README: all listed values are machine-learned estimates of what the stated method would give and should not be cited as calculations or measurements. Some random noise has been added.

This section concerns the Sc interstitial located at the Si(001)/CaBi2 boundary (remark: an idealized interface), whose segregation energy per dopant atom in surrogate r²SCAN is -1.70 eV.
For the Ca–Hf complex (Ca_B–Hf_i) in zinc blende BAs, surrogate HSE06 gives the binding energy (neutral defects, energy released on pairing) as 3.2 eV.
The work of adhesion (energy per area to part the interface into relaxed surfaces, leaving the impurity where the energy is lower) that surrogate r²SCAN+rVV10 assigns to an overlayer of W(110) on WC-ended ζ-Fe2N-type W2C(110) with Al at an areal density of 8.8 nm^-2 at the buried interface (remark: this method has passed no lab check, and failed one on pairs that react) is about 3.7 J m⁻².
If surrogate HSE06 is used for Al on Si's site next to Au on Si's site in diamond cubic Si (Fd-3m), the resulting binding energy (positive if they attract) (between neutral defects) is about 0.9 eV.
Note on a copper–gold defect pair (Cu_Ge–Au_i) in diamond-cubic Ge (#227): complex binding energy (neutral pair from neutral constituents, > 0 is attractive) with surrogate HSE06 is 1.83 eV.
Applied to a substitutional In atom at the interface between Ta5Si3 and Si(111) (remark: an idealized interface), surrogate r²SCAN gives the best-site segregation energy (interface minus semiconductor interior) as about -0.9 eV.
With the surrogate r²SCAN+rVV10 functional, the relaxed work of adhesion for Co2Si-type Ni2Si(210) covered first with Cl at a coverage of 0.55 ML and then with Cu(111) (remark: this method has passed no lab check, and failed one on pairs that react) works out to 1.1 J m⁻².
